Estimated by a model fitted to DFT

Within surrogate r2SCAN+rVV10, P4/mmm FePd (001)/Fm-3m PaN (111) is found to have a W_sep of 3.93 J m⁻².

P-3m1 SnSe2 (0001)/R-3m RbErO2 (10-14) was studied in surrogate r2SCAN+rVV10, where its W_sep equals 0.44 J m⁻².

Within surrogate r2SCAN+rVV10, P4/mmm NbIr(110) on P4/mmm MnIr(110) is found to have a W_sep of 4.91 J m⁻².

Pm-3m YPt3 (100)/Ibam SiSe2 (110) was studied in surrogate r2SCAN+rVV10 (remark: this method failed a lab check: work of separation), where its W_sep equals 0.99 J m⁻².

Within surrogate r2SCAN+rVV10, Im-3m Ta (110)/P6/mmm MgB2 (10-10) is found to have a W_sep of 5.62 J m⁻².

I4/mcm Ta2Ni (110)/P213 CoSi (110) was studied in surrogate r2SCAN+rVV10, where its W_sep equals 4.92 J m⁻².

Within surrogate r2SCAN+rVV10, P42/nmc HfO2 (101)/P-31m InSiTe3 (0001) is found to have a W_sep of 0.33 J m⁻².

R-3m PtTe(0001) on Cmc21 WP2(010) was studied in surrogate r2SCAN+rVV10, where its W_sep equals 0.52 J m⁻².

Within surrogate r2SCAN+rVV10, P63/mmc Er(10-10) on C2/c SrSiO3(11-1) (remark: this method failed a lab check: work of separation) is found to have a W_sep of 1.39 J m⁻².

P4/mbm Mo3B2 (110)/Fm-3m CoSi2 (111) was studied in surrogate r2SCAN+rVV10, where its W_sep equals 4.38 J m⁻².

Pm-3m HoTl (110)/Im-3m W (100) was studied in surrogate r2SCAN+rVV10, where its W_sep equals 3.75 J m⁻².

Im-3m Ir3Ge7 (100)/Fm-3m Ag (100) was studied in surrogate r2SCAN+rVV10, where its W_sep equals 1.92 J m⁻².